1. YCuIn in C2/m: ML-r2SCAN meta-GGA vibrational free energy (50 K) 22.1 meV/atom
2. ScO(OH) in Cmc21: ML-r2SCAN+rVV10 and r2SCAN electron Frohlich coupling 3.68
3. La2NiMgO6 in R-3: ML-PBEsol+U ionic permittivity 16.9
4. actinium oxyiodide (AcOI) in P4/nmm: ML-r2SCAN meta-GGA electron mass (in the ab plane) 0.42 m_e
5. Mn3V2Fe3O8 in P-43m: ML-r2SCAN+rVV10 interband ε2 (2 eV) 2.63
6. BaZnBi in P-6m2: ML-r2SCAN+rVV10 width of hyperbolic range 0.077 eV
7. YRuO3 in R-3: ML-r2SCAN+U Young's modulus 158 GPa
8. PtPd4Cu in P4/mmm: ML-r2SCAN meta-GGA volume 14.5 Å³ per atom
9. Fe3WN4 in R-3m: ML-r2SCAN+rVV10 volume 9.78 Å³ per atom
10. Sr2La4V2Ni3O16 in R3m: ML-r2SCAN+U lead of parallel spins over the best other order -41 meV per magnetic atom
11. Sr2Pt3AlSb4 in P-4m2: ML-r2SCAN meta-GGA highest plasma frequency 4.12 eV
12. AuCuGe2Se4 in I-4: ML-r2SCAN meta-GGA vibrational free energy (1000 K) -482 meV/atom
13. Sr12Hg4Se3O in Pm-3m: ML-r2SCAN+rVV10 longitudinal sound speed 3.31 km/s
14. Y2Be5Co5Ge4 in Immm: ML-r2SCAN meta-GGA daylight through a 10 nm film 29.9 %
15. V2Fe3Mo4 in F222: ML-r2SCAN meta-GGA reflectance (550 nm) 59.9 %
16. YRu2As2 in I4/mmm: ML-r2SCAN meta-GGA lowest plasmon 18.6 eV